Calculated results with some random noise added

approximate HSE06 predicts that the interstitial He atom [0] in rutile GeO2 has a rate-limiting migration barrier (along [0 0 1]) of 0.23 eV.